Cs2PbGa in I-4c2 by ML-r²SCAN -> mass density 4.90 g cm⁻³
CrMn₂S₆Sb in No. 15 by ML-r²SCAN+rVV10 -> Pugh's ratio B/G 2.37